Estimates for ideal, clean interfaces

When a film of orthorhombic Nb2B3(010) on tetragonal PbClF(001) is calculated with ML-r²SCAN+rVV10 (remark: this method failed a lab check: work of separation), the work of interfacial separation is 1.19 J m⁻².
We ran ML-r²SCAN+rVV10 on Pm-3m RuAl(100) on F-43m GaSb(100) (remark: this method failed a lab check: work of separation) and found that its work of interfacial separation is 4.08 J m⁻².
When Hf(0001) on TiSi2(001) (C54 structure) is calculated with ML-r²SCAN+rVV10 (remark: this method has passed no lab check, and failed one on pairs that react), the work of separation (WoS) is 3.93 J m⁻².
We ran ML-r²SCAN+rVV10 on a film of tetragonal Sn(110) on trigonal PtSe2(0001) and found that its work of interfacial separation is 0.53 J m⁻².
When I4/mmm TaNi2(001) on Ibam Ba2ZnAs2(010) is calculated with ML-r²SCAN+rVV10 (remark: this method failed a lab check: work of separation), the work of interfacial separation is 1.48 J m⁻².
We ran ML-r²SCAN+rVV10 on a film of rutile IrO2(100) on monoclinic SrAl4O7(001) (remark: this method failed a lab check: work of separation) and found that its work of interfacial separation is 2.25 J m⁻².
When a film of hexagonal GaN(10-10) on orthorhombic Bi2SiO5(110) is calculated with ML-r²SCAN+rVV10, the work of interfacial separation is 1.65 J m⁻².
We ran ML-r²SCAN+rVV10 on a film of rock-salt InTe(111) on trigonal NiTe2(0001) and found that its work of interfacial separation is 0.63 J m⁻².
We ran ML-r²SCAN+rVV10 on a film of trigonal La2O3(01-11) on wurtzite-derived Mg2PN3(100) and found that its work of interfacial separation is 1.78 J m⁻².
When a film of cubic Rb2O(110) on cubic Li2Se(110) is calculated with ML-r²SCAN+rVV10, the work of interfacial separation is 0.66 J m⁻².
When a CuZn(110) coating on HfGeO4(001) (scheelite type) is calculated with ML-r²SCAN+rVV10 (remark: this method failed a lab check: a work of adhesion's change between two substrates), the work of separation (WoS) is 0.64 J m⁻².
We ran ML-r²SCAN+rVV10 on a film of rhombohedral Ga2O3(0001) on orthorhombic RuSb2(110) and found that its work of interfacial separation is 0.85 J m⁻².
When a film of tetragonal Ti5Se4(100) on cubic RbH(110) is calculated with ML-r²SCAN+rVV10 (remark: this method failed a lab check: work of separation), the work of interfacial separation is 0.42 J m⁻².
When a film of monoclinic YNbO4(010) on cubic K2Pt(110) is calculated with ML-r²SCAN+rVV10, the work of interfacial separation is 0.73 J m⁻².
When Pbca PdS2(001) on F-43m ZnS(110) is calculated with ML-r²SCAN+rVV10, the work of interfacial separation is 0.31 J m⁻².
We ran ML-r²SCAN+rVV10 on a film of L12 NbRh3(100) on C15 NdPt2(100) and found that its work of interfacial separation is 4.26 J m⁻².
We ran ML-r²SCAN+rVV10 on a film of rock-salt ThSe(100) on pyrite-type CuS2(100) and found that its work of interfacial separation is 3.28 J m⁻².
We ran ML-r²SCAN+rVV10 on Ni(001) on LaInO3(010) (orthorhombic perovskite structure) (remark: this method failed a lab check: a work of adhesion's change between two substrates) and found that its work of separation (WoS) is 2.49 J m⁻².
When a film of cubic RhSi(100) on tetragonal NbAs(101) is calculated with ML-r²SCAN+rVV10, the work of interfacial separation is 2.48 J m⁻².
When a film of cubic LuPd(110) on cubic ZnGa2O4(110) is calculated with ML-r²SCAN+rVV10 (remark: this method failed a lab check: work of separation), the work of interfacial separation is 3.03 J m⁻².
We ran ML-r²SCAN+rVV10 on a film of β′-TaRu(101) on tetragonal Hf5Te4(110) and found that its work of interfacial separation is 2.3 J m⁻².
When a film of hexagonal Mg(10-10) on tetragonal TlInSe2(100) is calculated with ML-r²SCAN+rVV10 (remark: this method failed a lab check: work of separation), the work of interfacial separation is 0.74 J m⁻².
When a film of hexagonal HfB2(0001) on C15 ZrW2(110) is calculated with ML-r²SCAN+rVV10, the work of interfacial separation is 5.97 J m⁻².
We ran ML-r²SCAN+rVV10 on Co(0001) on N-ended Ti3AlN(111) (antiperovskite structure) (remark: this method has passed no lab check, and failed one on pairs that react) and found that its work of separation (WoS) is 3.69 J m⁻².